Learned estimates of DFT results for materials that may not exist (not calculations)

Task: estimate the ML-HSE result for Na2YF5 (Cmcm).
Answer: predicted VBM–CBM gap 8.64 eV